Estimated by a model fitted to DFT

Compound; Functional; Remark; Work of separation [J/m2]
TiSi2(111) (C49 type) covered by Be(0001); ML-r2SCAN+rVV10; this method has passed no lab check, and failed one on pairs that react; 2.1
anti-rutile-structured Ti2N(101) covered by Zn(0001); ML-r2SCAN+rVV10; this method has passed no lab check, and failed one on pairs that react; 2.5
hexagonal LaGa2(10-11)/C49 ZrSi2(021) junction; ML-r2SCAN+rVV10; -; 2
tetragonal ZrSiS(001)/orthorhombic YSi(010) junction; ML-r2SCAN+rVV10; -; 1.5